Predictions of a model fitted to DFT for materials that may not exist (not calculations):

* ordered Cd$_{0.2}$Zn$_{0.8}$O (space group Cc, No. 9): ML-r2SCAN (remark: without LO-TO splitting) highest Γ-point phonon frequency 548 1/cm
* Ra$_6$P$_6$SeS$_{18}$ (space group P$\bar{3}$m1, No. 164): ML-r2SCAN+rVV10 (remark: without LO-TO splitting) highest Γ-point phonon frequency 620 1/cm